At the ML-r2SCAN + spin-orbit coupling level, Ta4H30C20N2O3 (space group P1) shows a linear-in-k valence-band spin-splitting parameter of 0.0981 eV Å.
According to ML-r2SCAN + spin-orbit coupling, CaTiAs2O8 (space group C2/m, monoclinic) has a linear-in-k valence-band spin-splitting parameter of 0.0000 eV Å.
At the ML-r2SCAN + spin-orbit coupling level, erbium vanadate (ErVO4) (space group P4/nbm, tetragonal) shows a linear-in-k valence-band spin-splitting parameter of 0.0000 eV Å.
According to ML-r2SCAN + spin-orbit coupling, Al2In4Sb3As3 (space group Cmc21) has a linear-in-k valence-band spin-splitting parameter of 0.2440 eV Å.
According to ML-r2SCAN + spin-orbit coupling, Ca2Re3O8 (calcium rhenium oxide) (space group R-3m, rhombohedral) has a linear-in-k valence-band spin-splitting parameter of 0.0000 eV Å.
At the ML-r2SCAN + spin-orbit coupling level, SrNa2S2 (space group I41/amd) shows a linear-in-k valence-band spin-splitting parameter of 0.0000 eV Å.
According to ML-r2SCAN + spin-orbit coupling, C4H5N3Se (space group P-1, triclinic) has a linear-in-k valence-band spin-splitting parameter of 0.0000 eV Å.
According to ML-r2SCAN + spin-orbit coupling, Na9CaAs5 (sodium calcium arsenide) (space group P6_2, hexagonal) has a linear-in-k valence-band spin-splitting parameter of 0.0536 eV Å.